Wherever a method is named below, the value is a machine-learned estimate of what it would give, not a calculation or measurement. Some random noise has been added.

Applied to one phosphorus atom in place of a host Ge atom at the junction of Pt and Ge(110) (remark: an idealized interface), surrogate r²SCAN gives the segregation energy (dopant energy at the best interface site minus that inside the semiconductor) as -1.1 eV.
Surrogate r²SCAN segregation energy (minimum dopant energy over interface sites minus its energy within the semiconductor) for one zirconium atom in an interstitial position located at the Si(100)/In0.8Nb0.2O1.7 boundary (remark: an idealized interface; a learned potential made the glass): -4.5 eV.
Result for the Co_i defect at the interface that Si(111) forms with V3Pt (remark: an idealized interface), surrogate r²SCAN level, interfacial dopant segregation energy: -1.96 eV.
[surrogate r²SCAN] The energy of segregation (dopant at the optimal interface site minus dopant in the semiconductor) for the Ni_i defect located at the Si(100)/La2O3 boundary (remark: an idealized interface; a learned potential made the glass) is -0.7 eV.
The surrogate r²SCAN segregation energy (final minus initial energy as the dopant leaves the semiconductor interior for the best interface site) for the P_Si substitutional defect where RuZn3 meets Si(100) (remark: an idealized interface) is -0.5 eV.
If surrogate r²SCAN is used for substitutional zinc on the Si site at an interface site in the Gd3Si5 (AlB2 type with ordered vacancies)/SiGe(110) stack (remark: an idealized interface), the resulting interfacial segregation energy is -1.4 eV.
In the surrogate r²SCAN description of antimony at a site normally held by Si at the plane of contact between CaSi and Si(110) (remark: an idealized interface), the dopant segregation energy (positive if the dopant prefers the semiconductor interior to every interface site) is -0.8 eV.
Note that the surrogate r²SCAN segregation energy (final minus initial energy as the dopant leaves the semiconductor interior for the best interface site) for HfN on Si(110) with a single zinc atom replacing Si at the interface (remark: an idealized interface) is -1.2 eV.
